Estimated by a model fitted to DFT

[ML-predicted r2SCAN+rVV10] P63/mmc Lu(10-10) on Cmcm CaTi2O4(021): ideal work of separation (W_sep) = 3.37 J/m²
[ML-predicted r2SCAN+rVV10] TaB(010) [Cmcm]/Fe₃O₄(110) [Fd3̄m] stack: ideal work of separation (W_sep) = 3.84 J/m²